Surrogate-model predictions

{"formula": "rhombohedral LaAlO3", "sg": "R-3c", "case": "nearest-neighbour configuration of Be at a site normally held by Al and a single Mo atom replacing La", "xc": "ML-predicted HSE06", "remark": "shallow levels aren't counted", "distance of the +2/+1 level below the conduction band [eV]": 3.22}
{"formula": "α-quartz GeO2", "case": "nearest-neighbor pair of a strontium atom occupying a germanium site and substitutional scandium on the germanium sublattice", "xc": "ML-HSE06", "remark": "shallow levels aren't counted", "E(-1/-2) − E_VBM [eV]": 3.19}
{"formula": "4H-SiC", "case": "complex of an interstitial Cl atom and Pt on the C sublattice at nearest-neighbour separation", "xc": "ML-HSE06", "remark": "shallow levels aren't counted", "location of ε(+1/0) above the valence band edge [eV]": 1.81}
{"formula": "wurtzite GaN", "case": "nearest-neighbour pair of Sn at a site normally held by Ga and an extra C atom between lattice sites", "xc": "ML-estimated HSE06", "fixed-charge binding energy (q = +1) [eV]": 0}
{"formula": "monoclinic ZrO2", "case": "Ni_i interstitial beside F on the O site", "xc": "ML-HSE06", "pair binding energy for a Fermi level at mid-gap [eV]": -0.16}
{"formula": "BN", "sg": "F-43m", "case": "migration of interstitial Co, zinc-blende, charge +2", "xc": "estimated r2SCAN", "migration enthalpy [eV]": 1.58}
{"formula": "Y3Al5O12", "sg": "Ia-3d", "case": "mobile interstitial As, q = +5, garnet", "xc": "surrogate r2SCAN", "migration barrier [eV]": 1.59}
{"formula": "zircon (ZrSiO4)", "case": "complex of arsenic replacing a silicon atom and a carbon atom at an interstitial site", "xc": "surrogate HSE06", "energy released by the reaction As_Si(-1) + C_i(-2) → As_Si–C_i(-3) [eV]": 0.26}
{"formula": "cubic diamond (C)", "case": "Be_C-Na_i pair", "xc": "surrogate HSE06", "remark": "shallow levels aren't counted", "position of the 0/-1 level above the VBM [eV]": 1.44}
{"formula": "wurtzite BeO", "sg": "P63mc", "case": "Mg_Be substitutional defect and the Na interstitial side by side", "xc": "ML-predicted HSE06", "binding energy, neutral complex from neutral partners [eV]": 0.7}
{"formula": "hexagonal La2O3", "case": "substitutional N on the O sublattice paired with an extra, interstitial Fe atom", "xc": "ML-HSE06", "E_B (neutral) [eV]": 1.74}
{"formula": "wurtzite AlN", "sg": "P63mc", "case": "nearest-neighbor pair of a C atom at an interstitial site and Zr replacing an Al atom", "xc": "ML-estimated HSE06", "remark": "shallow levels aren't counted", "transition level for +5/+3 relative to the VBM [eV]": 0.16}
{"formula": "α-quartz SiO2", "case": "K_i interstitial paired with an O interstitial", "xc": "surrogate HSE06", "binding energy (positive if they attract) (K_i(+1) + O_i(0) → K_i–O_i(+1)) [eV]": 0.35}
{"formula": "TiN", "case": "Ni substituting N and migrating via a N vacancy, rock-salt", "xc": "ML-predicted r2SCAN", "migration barrier [eV]": 3.33}
{"formula": "alpha-Al2O3", "sg": "R-3c", "case": "N on O's site next to W on Al's site", "xc": "ML-HSE06", "remark": "shallow levels aren't counted", "ε(-2/-3) − E_V [eV]": 7.96}
{"formula": "zinc-blende InP", "case": "nearest-neighbour configuration of substitutional Ca on the In site and a single Zn atom replacing In", "xc": "ML-estimated HSE06", "binding energy of the -1 complex [eV]": 0.03}
{"formula": "zinc-blende GaAs", "case": "nearest-neighbor pair of interstitial lithium and fluorine replacing an arsenic atom", "xc": "ML-predicted HSE06", "pair binding energy for a Fermi level at the conduction band's bottom [eV]": 1.35}
{"formula": "wurtzite ZnO", "case": "Al on the Zn site next to La on the Zn site", "xc": "estimated HSE06", "complex binding energy with E_F at the conduction band's bottom [eV]": -0.38}
{"formula": "zinc-blende ZnTe", "case": "F(Te) diffusing via V(Te) carrying total charge +1", "xc": "ML-estimated r2SCAN", "migration enthalpy [eV]": 1.91}
{"formula": "Hf0.5Zr0.5O2 in hafnia's polar orthorhombic form, with Hf and Zr in alternate (001) planes", "case": "nearest-neighbor pair of a nitrogen atom at an interstitial site and a V_Zr vacancy", "xc": "surrogate HSE06", "remark": "shallow levels aren't counted", "distance of the -2/-3 level below the conduction band [eV]": 2.37}
{"formula": "2H-WSe2", "sg": "P63/mmc", "case": "O_Se-O_i pair", "xc": "ML-estimated HSE06", "binding energy (positive if they attract) (between neutral defects) [eV]": 0.52}
{"formula": "germanium", "case": "one N atom in place of a host Ge atom with substitutional Pd on the Ge site as its nearest neighbour", "xc": "ML-predicted HSE06", "remark": "shallow levels aren't counted", "transition level below conduction band (+1/0) [eV]": 0.62}
{"formula": "InGaZnO4", "sg": "P2/m", "case": "interstitial Si diffusion, ordered crystalline, charge 0", "xc": "surrogate HSE06", "activation energy for migration [eV]": 0.81}
{"formula": "polar orthorhombic HfO2", "case": "P on O's site next to a vacancy of O", "xc": "estimated HSE06", "remark": "shallow levels aren't counted", "transition level above valence band (+3/+1) [eV]": 2.28}